# Predictions of a model fitted to DFT for known or invented materials

Compound & Symmetry & System & Functional & Surface energy per unit area [J m⁻²] \\
\hline
(041)-oriented Ba$_4$AsTe$_2$Br surface & Cmmm, no. 65 & - & ML-r²SCAN+rVV10 & 0.45 \\
(001)-oriented AlBiO$_3$ surface & P2$_1$, no. 4 & - & ML-r2SCAN meta-GGA & 0.84 \\
(001)-oriented OsHgO$_4$ surface & C2/c, no. 15 & - & ML-r²SCAN+rVV10 & 0.33 \\
(010)-oriented Ge$_4$TaNbBi$_2$ surface & Amm2, no. 38 & - & ML-r2SCAN meta-GGA & 0.57 \\
HoMnFe4 & F-43m & (210) surface & ML-GGA-PBEsol & 2.27 \\
(010)-oriented Zn$_{11}$Mg$_2$Hf$_2$O$_{17}$ surface & C2, no. 5 & - & ML-r²SCAN+U & 1.26 \\
(01-14)-oriented Ga$_2$AuLiO$_4$ surface & P-3m1, no. 164 & - & ML-r2SCAN meta-GGA & 1.02 \\
(111)-oriented niobium subcarbide surface & Pbcn, no. 60 & - & ML-DFT-LDA & 3.14 \\